Within ML-DFT (r2SCAN), largely disordered BeMo on amorphous ZrO2 with 4.5 O/nm² between them (remark: a learned potential made the glass) is found to have a W$_{sep}$ (unrelaxed) of 3.0 J/m2.